Learned estimates of DFT results.

## orthorhombic Ca<sub>2</sub>Al<sub>2</sub>O<sub>5</sub>(010)/hexagonal Ti<sub>2</sub>AlN(0001) interface
ML-r2SCAN+rVV10 results
remark: this method failed a lab check
interface separation energy: 2.83 J/m^2

## BL SiGa<sub>2</sub>S<sub>6</sub>
ML-r2SCAN+rVV10 results
remark: this method failed a lab check
separation work: 0.260 J/m^2

## trigonal Ba<sub>6</sub>N<sub>3</sub>HBr<sub>2</sub> [P-3m1]
ML-r2SCAN+rVV10 results
average lattice thermal conductivity κ<sub>L</sub> at 300 K without isotope scattering (Boltzmann transport equation, r2SCAN): 1.27 W m⁻¹ K⁻¹

## Zn<sub>0.0625</sub>Hg<sub>0.3125</sub>Mg<sub>0.625</sub>S/Hg<sub>0.25</sub>Cd<sub>0.125</sub>Mg<sub>0.625</sub>S heterojunction on a (001) GaAs substrate
ML-HSE06 + spin-orbit coupling results
remark: this method failed a lab check
valence band step from Hg<sub>0.25</sub>Cd<sub>0.125</sub>Mg<sub>0.625</sub>S to Zn<sub>0.0625</sub>Hg<sub>0.3125</sub>Mg<sub>0.625</sub>S: 0.07 eV

## tetragonal BaTiO<sub>3</sub>(100)/trigonal AgScSe<sub>2</sub>(10-14) stack
ML-r2SCAN+rVV10 with HSE06 band edges results
valence band step from AgScSe<sub>2</sub> to BaTiO<sub>3</sub>: -2.91 eV

## orthorhombic CoCr<sub>2</sub>SeS<sub>3</sub> [Imm2], temperature: 300 K
ML-r2SCAN+rVV10 results
κ<sub>lat</sub> without phonon-isotope scattering: 18.9 W m⁻¹ K⁻¹

## hexagonal Hf(10-11)/tetragonal CuAlTe<sub>2</sub>(001) Schottky contact
ML-r2SCAN+rVV10 with HSE06 band edges results
remark: this method failed a lab check
n-SBH: 1.51 eV

## orthorhombic WCrO<sub>6</sub> [Amm2], (011) surface plane
ML-r2SCAN meta-GGA results
E<sub>surf</sub>: 0.30 J/m^2